ML-r2SCAN predicts that the Pt3Ag/a-HfO2 interface (remark: a learned potential made the glass) has an unrelaxed work of separation of 1.28 J m⁻².
ML-r2SCAN predicts that LaFeHfIn2 (space group C2/m) has a bulk modulus B0 of 70 GPa.
ML-r2SCAN+U and HSE06 predicts that AcMoO4 (space group I4_1/a) has an εs of 16.9.
ML-r2SCAN predicts that VW2Sr (space group P4/mmm) has a shear modulus of 41.6 GPa.
ML-HSE06 gives AgPbMnS4 (space group Imma) a predicted band gap of 0.00 eV.
ML-r2SCAN+U gives the (241) surface plane of Ba4CaCu2O6(CO3) (space group Cmm2) (from the bulk band edges) an ionisation energy of 3.60 eV.
ML-HSE06 gives Sc2PbP (space group R-3m) a predicted band gap of 0.00 eV.
ML-r2SCAN predicts that neutral V_B in BSe2 (space group Pa-3) (B-rich conditions) has an E_form of 0.47 eV.
ML-r2SCAN+rVV10 gives Ba(110) bonded to Ta-terminated TaB2(0001) (remark: this method failed a lab check) a work of interfacial separation per unit area of 2.04 J m⁻².
ML-HSE06 gives Er14Zn2Sn8O39 (space group C2/m) (remark: 4f levels left out) a predicted band gap of 4.54 eV.
ML-r2SCAN gives Al2Ge2S7 (space group C2) a high-frequency dielectric constant ε∞ (r2SCAN) of 5.09.
ML-HSE06 gives Cs2Gd3SbCl8 (space group Fddd) a predicted band gap of 1.79 eV.